Surrogate-model predictions

Calculations on TiAl(101) on VSi2(0001) (C40 structure) with estimated r2SCAN+rVV10 (remark: this method has passed no lab check, and failed one on pairs that react) yield a work of separation of 3.66 J/m².
Calculations on hexagonal AuSn (0001) deposited on kagome CoSn (10-10) with estimated r2SCAN+rVV10 yield a work of separation of 2.46 J/m².
Calculations on hexagonal ZrNi₃ (10-10) deposited on rhombohedral RbPrSe₂ (10-11) with estimated r2SCAN+rVV10 (remark: this method failed a lab check: work of separation) yield a work of separation of 1.14 J/m².
Calculations on cubic AcH₂ (111) deposited on hcp Lu (0001) with estimated r2SCAN+rVV10 yield a work of separation of 1.8 J/m².
With estimated r2SCAN+rVV10, we obtain for tetragonal TiAl₃ (101) deposited on CsCl-type TbZn (100) a work of separation of 3.07 J/m².
Calculations on cubic PbS (100) deposited on cubic SrF₂ (111) with estimated r2SCAN+rVV10 yield a work of separation of 0.31 J/m².
Calculations on Mo(110) on Ti5Si3(10−10) (Mn5Si3 structure) with estimated r2SCAN+rVV10 (remark: this method has passed no lab check, and failed one on pairs that react) yield a work of separation of 4.61 J/m².
Calculations on fluorite CaF₂ (110) deposited on trigonal CaCd₂As₂ (0001) with estimated r2SCAN+rVV10 yield a work of separation of 0.65 J/m².
Calculations on cubic CoSi (110) deposited on post-perovskite CaPtO₃ (110) with estimated r2SCAN+rVV10 (remark: this method failed a lab check: work of separation) yield a work of separation of 3.3 J/m².
With estimated r2SCAN+rVV10, we obtain for P4/mmm FePt(101) on P-3m1 Mg3Sb2(10-11) (remark: this method failed a lab check: work of separation) a work of separation of 1.7 J/m².
With estimated r2SCAN+rVV10, we obtain for hexagonal Pt₂B (0001) deposited on trigonal MgCl₂ (0001) (remark: this method failed a lab check: work of separation) a work of separation of 0.34 J/m².
Calculations on rhombohedral Sb (0001) deposited on cubic NbC (100) with estimated r2SCAN+rVV10 yield a work of separation of 0.69 J/m².
Calculations on rhombohedral Ni₃C (01-12) deposited on orthorhombic Ag₂SO₄ (001) with estimated r2SCAN+rVV10 (remark: this method failed a lab check: work of separation) yield a work of separation of 1.72 J/m².
Calculations on monoclinic As₂S₃ (010) deposited on hexagonal SrAgP (0001) with estimated r2SCAN+rVV10 yield a work of separation of 0.86 J/m².
Calculations on orthorhombic Ag₂SO₄ (011) deposited on cubic CdS (110) with estimated r2SCAN+rVV10 yield a work of separation of 0.94 J/m².
With estimated r2SCAN+rVV10, we obtain for Fm-3m Pb(110) on P3221 SiO2(01-11) (remark: this method failed a lab check: work of separation) a work of separation of 0.66 J/m².
Calculations on trigonal SiTe₂ (0001) deposited on hexagonal Cr₂AlC (10-10) with estimated r2SCAN+rVV10 yield a work of separation of 1.14 J/m².
Calculations on Ta(110) on CaTiO3(001) (orthorhombic perovskite structure) with estimated r2SCAN+rVV10 (remark: this method failed a lab check: a work of adhesion's change between two substrates) yield a work of separation of 2.23 J/m².
Calculations on orthorhombic Ru₄Si₃ (001) deposited on tetragonal PrSF (001) with estimated r2SCAN+rVV10 (remark: this method failed a lab check: work of separation) yield a work of separation of 1.5 J/m².
With estimated r2SCAN+rVV10, we obtain for monoclinic ZnWO₄ (110) deposited on tetragonal Bi₂O₂Se (112) a work of separation of 1.34 J/m².
With estimated r2SCAN+rVV10, we obtain for cubic TiN (100) deposited on tetragonal TaP (101) a work of separation of 1.42 J/m².
Calculations on Fd-3m YRh2(100) on Pmc21 AlGaN2(010) [wurtzite (10-10)] with estimated r2SCAN+rVV10 (remark: this method failed a lab check: work of separation) yield a work of separation of 2.79 J/m².
Calculations on fcc Pt (111) deposited on HfO₂ (011) (Pbca) with estimated r2SCAN+rVV10 (remark: this method failed a lab check: work of separation) yield a work of separation of 1.58 J/m².
Calculations on monoclinic Ni₃Sn₄ (100) deposited on B2 TbMg (100) with estimated r2SCAN+rVV10 yield a work of separation of 3.22 J/m².